Surrogate-model predictions for real and hypothetical materials

According to ML-r2SCAN, the interface between crystalline Hf$_3$VN$_4$ and a-ZrO$_2$, with 2 interfacial O atoms per nm² (remark: a learned potential made the glass; this method failed a lab check) has an effective work function of 3.64 eV.

According to ML-r2SCAN, the interface between SnSi and a-ZrO$_2$ (remark: a learned potential made the glass; this method failed a lab check) has an effective work function of 3.99 eV.